ML-r2SCAN with HSE06 band edges predicts that a Sn-on-Al antisite defect in Ca$_{2}$Al$_{2}$Sn$_{2}$O$_{9}$ in Pbcn, orthorhombic (remark: further charges may be stable) has an ε(+/0) − E$_{v}$ of 4.35 eV. ML-r2SCAN with HSE06 band edges predicts that Zr on Y's site in Y2W3O12 in Pbcn (remark: further charges may be stable) has an ε(+/0) − E$_{v}$ of 4.94 eV. ML-HSE06 predicts that a substitutional Br impurity at the Se site in Mg$_{2}$P$_{2}$Se$_{6}$ in R$\bar{3}$, rhombohedral (remark: further charges may be stable) has an ε(+/0) − E$_{v}$ of 1.37 eV. ML-DD-RSH-CAM gives a N-on-O antisite defect in Sr$_{3}$P$_{6}$O$_{6}$N$_{8}$ in P$\bar{3}$, trigonal (remark: further charges may be stable) an ε(+/0) − E$_{v}$ of 0.98 eV. ML-r2SCAN with HSE06 band edges gives a substitutional S impurity at the P site in AlSiP$_{3}$ in Pnma, orthorhombic (remark: further charges may be stable) an ε(+/0) − E$_{v}$ of 0.81 eV. ML-HSE06 gives a Pd self-interstitial in Ge$_{9}$Mo$_{3}$PdSO$_{21}$ in P$\bar{1}$, triclinic (remark: further charges may be stable) an ε(+/0) − E$_{v}$ of 1.15 eV. ML-r2SCAN+rVV10 with HSE06 band edges predicts that a substitutional Cr impurity at the Pt site in Sc$_{2}$PdPtSe$_{4}$ in Pnma, orthorhombic (remark: further charges may be stable) has an ε(+/0) − E$_{v}$ of 0.32 eV. ML-r2SCAN with HSE06 band edges predicts that a substitutional Pd impurity at the Ta site in CsTaB$_{2}$O$_{6}$ in Pmn2$_{1}$, orthorhombic (remark: further charges may be stable) has an ε(+/0) − E$_{v}$ of 1.18 eV. ML-HSE06 predicts that a substitutional C impurity at the As site in lanthanum diarsenide (LaAs$_{2}$) in Cc, monoclinic (remark: further charges may be stable) has an ε(+/0) − E$_{v}$ of 0.41 eV. ML-HSE06 predicts that a substitutional Al impurity at the Li site in Li$_{8}$N$_{2}$Te in I4$_{1}$md, tetragonal (remark: further charges may be stable) has an ε(+/0) − E$_{v}$ of 2.71 eV. ML-DD-RSH-CAM predicts that a substitutional F impurity at the S site in Ba$_{2}$TiS$_{4}$ in P2$_{1}$/m, monoclinic (remark: further charges may be stable) has an ε(+/0) − E$_{v}$ of 2.56 eV. ML-r2SCAN+rVV10 with HSE06 band edges gives a Na self-interstitial in Na$_{3}$BAs$_{2}$ in C2/c, monoclinic (remark: further charges may be stable) an ε(+/0) − E$_{v}$ of 1.83 eV. ML-r2SCAN with HSE06 band edges gives a substitutional Te impurity at the F site in Be$_{2}$SnSiF$_{4}$ in I$\bar{4}$, tetragonal (remark: further charges may be stable) an ε(+/0) − E$_{v}$ of 0.77 eV. ML-HSE06 gives an As-on-Mg antisite defect in YMg$_{3}$AsP$_{2}$ in I$\bar{4}$, tetragonal (remark: further charges may be stable) an ε(+/0) − E$_{v}$ of 1.17 eV. ML-HSE06 predicts that a substitutional Zr impurity at the Sc site in ScAlCO in P6$_{3}$mc, hexagonal (remark: further charges may be stable) has an ε(+/0) − E$_{v}$ of 1.99 eV. ML-r2SCAN with HSE06 band edges predicts that a substitutional Cu impurity at the Te site in diindium pentatelluride (In$_{2}$Te$_{5}$) in C2/c, monoclinic (remark: further charges may be stable) has an ε(+/0) − E$_{v}$ of 0.50 eV. ML-HSE06 predicts that an O vacancy in NaAl$_{2}$O$_{2}$N in P6$_{3}$/mmc, hexagonal (remark: further charges may be stable) has an ε(+/0) − E$_{v}$ of 2.56 eV. ML-HSE06 predicts that a substitutional Er impurity at the Hg site in HgInPSe in R3m, rhombohedral (remark: further charges may be stable; 4f levels left out) has an ε(+/0) − E$_{v}$ of 0.62 eV. ML-r2SCAN+rVV10 with HSE06 band edges predicts that Al on Be's site in Cd3BeSe4 in I-42m (remark: further charges may be stable) has an ε(+/0) − E$_{v}$ of 2.09 eV. ML-r2SCAN with HSE06 band edges predicts that a Nd-on-Bi antisite defect in Bi$_{3}$NdO$_{6}$ in Ia$\bar{3}$, cubic (remark: further charges may be stable; 4f levels left out) has an ε(+/0) − E$_{v}$ of 0.59 eV. ML-HSE06 predicts that a substitutional Ca impurity at the Li site in dilithium cyanamide (Li$_{2}$CN$_{2}$) in I4/mmm, tetragonal (remark: further charges may be stable) has an ε(+/0) − E$_{v}$ of 4.14 eV. ML-DD-RSH-CAM predicts that a S vacancy in Bi$_{2}$GeS$_{4}$ in R$\bar{3}$m, rhombohedral (remark: further charges may be stable) has an ε(+/0) − E$_{v}$ of 1.14 eV. ML-r2SCAN with HSE06 band edges gives an O self-interstitial in ZnBeO$_{2}$ in I$\bar{4}$2d, tetragonal (remark: further charges may be stable) an ε(+/0) − E$_{v}$ of 0.90 eV. ML-HSE06 predicts that B on O's site in SbOF in Pnma (remark: further charges may be stable) has an ε(+/0) − E$_{v}$ of 1.85 eV.